compound; space group; method; resistivity ρ at 300 K [μΩ cm]
Pt3Pd3Ti2; P6_3/mmc; ML-r2SCAN; 28